Estimated by a model fitted to DFT

Crystal	Theory	Interface separation energy [J/m^2]
rhombohedral LaAlO₃(101̄4) with a KBr(110) overlayer	estimated r2SCAN+rVV10	0.44
P213 CoSi(100) on I-42m V3S(110)	estimated r2SCAN+rVV10	3.56
HfTe₂(0001) with a WB₂(0001) overlayer	estimated r2SCAN+rVV10	1.44
NbC(100) with a TbHg(110) overlayer	estimated r2SCAN+rVV10	2.18